Estimated by a model fitted to DFT

h-BN [P63/mmc], In on B's site next to Ti on B's site by surrogate HSE06 (remark: shallow levels aren't counted) → (-/0) defect level below the bottom of the conduction band 1.29 eV
diamond cubic Si [Fd-3m], interstitial Li next to interstitial vanadium (V, which isn't a vacancy) by ML-predicted HSE06 (remark: shallow levels aren't counted) → donor ionization energy (0/+) 0.25 eV
rutile titanium(IV) oxide, Lu_Ti–Na_i center by surrogate HSE06 (remark: shallow levels aren't counted) → (+/2+) defect level below the bottom of the conduction band 3.07 eV
2H-WSe2 [P63/mmc], Nb on W's site next to Si on W's site by surrogate HSE06 (remark: shallow levels aren't counted) → (2-/-) defect level below the bottom of the conduction band 0.57 eV
2H-molybdenum(IV) sulfide [P63/mmc], As_S–Ge_Mo center by estimated HSE06 (remark: shallow levels aren't counted) → (-/0) defect level below the bottom of the conduction band 1.25 eV
zircon (ZrSiO4), Na_Si–Na_i center by surrogate HSE06 (remark: shallow levels aren't counted) → (2-/-) defect level below the bottom of the conduction band 4.34 eV
GaSb (gallium(III) antimonide), Mg_Ga–Zn_Ga center by estimated HSE06 (remark: shallow levels aren't counted) → (2-/-) defect level below the bottom of the conduction band 0.58 eV
rhombohedral LaAlO3 [R-3c], Hf on La's site next to interstitial Co by estimated HSE06 (remark: shallow levels aren't counted) → (2+/3+) defect level below the bottom of the conduction band 2.96 eV